{"formula": "In2Al2Gd6O15", "sg": "#2", "xc": "ML-PBEsol", "ε(0)": 19.5}
{"formula": "BaCaTc2H18", "sg": "Fmmm", "xc": "ML-r2SCAN", "ε(0)": 9.9}
{"formula": "tetragonal AgTmTe2", "xc": "ML-r²SCAN+rVV10 and PBEsol", "ε(0)": 19.0}
{"formula": "Sc2Ni6Mo2O15", "sg": "C2/m", "xc": "ML-r²SCAN+U and HSE06", "ε(0)": 12.5}
{"formula": "Fe2MgTe3As4", "sg": "#15", "xc": "ML-r2SCAN", "ε(0)": 31.8}
{"formula": "CuFe3CrNa2F13", "sg": "#13", "xc": "ML-r²SCAN+U and HSE06", "ε(0)": 7.8}
{"formula": "CZr3O8", "sg": "#2", "xc": "ML-r2SCAN", "ε(0)": 16.9}
{"formula": "fluorite-type UN2", "xc": "ML-r2SCAN", "ε(0)": 70}
{"formula": "Zn2BaSi2Te7", "sg": "#63", "xc": "ML-r2SCAN", "ε(0)": 12.9}
{"formula": "half-Heusler GaLiSi", "xc": "ML-r2SCAN", "ε(0)": 20.0}
{"formula": "CrTlF4", "sg": "#2", "xc": "ML-r²SCAN+U and HSE06", "ε(0)": 12.6}
{"formula": "Ca6TeSe5", "sg": "#12", "xc": "ML-r²SCAN and r²SCAN+rVV10", "ε(0)": 11.1}
{"formula": "Sr2AlGaTe5", "sg": "Pbca", "xc": "ML-r²SCAN and r²SCAN+rVV10", "ε(0)": 12.8}
{"formula": "KLi(NH2)2", "sg": "Pnma", "xc": "ML-r²SCAN and r²SCAN+rVV10", "ε(0)": 7.4}
{"formula": "MgLaPO", "sg": "#146", "xc": "ML-r2SCAN", "ε(0)": 17.4}
{"formula": "ZnNa2GeS4", "sg": "#82", "xc": "ML-HSE06", "ε(0)": 8.0}
{"formula": "SbSeO5", "sg": "#1", "xc": "ML-r2SCAN", "ε(0)": 13.2}
{"formula": "CuNaRbP", "sg": "#1", "xc": "ML-r²SCAN and r²SCAN+rVV10", "ε(0)": 11.2}
{"formula": "ordered Na2PdTe0.25S1.75", "sg": "#1", "xc": "ML-r2SCAN", "ε(0)": 12.1}
{"formula": "Tm2SrO4", "sg": "#62", "xc": "ML-r2SCAN", "ε(0)": 16.9}
{"formula": "ordered Sr3.5Ca0.5PtO6", "sg": "#155", "xc": "ML-r2SCAN", "ε(0)": 13.2}
{"formula": "KRb3Ir4Se8", "sg": "P1", "xc": "ML-r²SCAN and r²SCAN+rVV10", "ε(0)": 10.8}
{"formula": "SnCaO2", "sg": "#113", "xc": "ML-r²SCAN+U and HSE06", "ε(0)": 13.4}
{"formula": "Zn3Rb4H10", "sg": "#64", "xc": "ML-r2SCAN", "ε(0)": 7.5}